These calculated values have been blurred a little, so none is exact

approximate r2SCAN run on HfSiO4 [I41/amd], Ge atom at an interstitial site, q = +4, zircon-type (remark: r2SCAN's barrier changed by +0.46 eV from the smaller supercell to the larger, so it may not be converged in the cell's size) finished: hopping barrier for long-range diffusion (along [0 0 1]) = 0.5 eV
approximate HSE06 run on hexagonal GaN, B_Ga-Be_Ga complex finished: complex binding energy for total charge -1 = -0.01 eV
approximate HSE06 run on monoclinic HfO2 [P21/c], C_O-F_i pair (remark: C_O–F_i(+3) can rearrange into a lower defect; C_O–F_i(+1) can rearrange into a lower defect; C_O–F_i can rearrange into a lower defect) finished: energy of the +3/+1 transition above the valence band top = 2.56 eV
approximate HSE06 run on SiC [P63mc], P(i) with charge +3, 4H finished: migration enthalpy (within the (0 0 1) plane) = 1.64 eV
approximate HSE06 run on cubic BN, C_N substitution paired with C substituting for N finished: binding energy of the +1 complex = 0.87 eV
approximate HSE06 run on rutile GeO2, Ga at a site normally held by Ge immediately neighbouring substitutional Si on the Ge site finished: 0/-1 thermodynamic level (from VBM) = 0.43 eV
approximate HSE06 run on wurtzite ZnO, substitutional Ag on the Zn site in the first coordination shell of the S-on-O substitution (remark: Ag_Zn–S_O(+5) can rearrange into a lower defect; Ag_Zn–S_O(+5) has rearranged away from the named sites; the host may rearrange around Ag_Zn–S_O(+5); Ag_Zn–S_O(+5) may not be converged) finished: +5/+3 charge-state transition energy above the VBM = 1.11 eV
approximate HSE06 run on α-Al2O3, Ge at an Al site paired with a H interstitial finished: CBM-referenced depth of ε(0/-1) = 2.41 eV